Neural-network predictions (not simulated directly):

With ML-r²SCAN, we obtain for Zr3Si2B2 [P-6m2] a formation energy of -0.83 eV/atom.
Calculations on ScBe4Si2N [R3m] with ML-HSE yield an estimated band gap of 0.00 eV.
With ML-r²SCAN, we obtain for the copper tungsten telluride Cu2WTe4 [I-42m] a hole mass of 0.65 m_e.
Calculations on the (101) surface of La36W5TeO72 [P-1] (from the bulk band edges) with ML-HSE yield an ionization potential of 6.26 eV.
With ML-HSE06, on the structure from r²SCAN+rVV10, we obtain for CsSnSb [P1] an electronic permittivity in HSE06 of 8.6.
Calculations on InIr on amorphous Al2O3 with ML-r²SCAN (remark: a learned potential made the glass) yield a unrelaxed work of separation of 0.72 J/m².
Calculations on brannerite UTi2O6 with ML-HSE yield an estimated band gap of 2.46 eV.
Calculations on orthorhombic ZnSb(010) with a hexagonal Pt2B(0001) overlayer with ML-r²SCAN+rVV10 with HSE06 band edges (remark: this method failed a lab check) yield an electron barrier of 0.63 eV.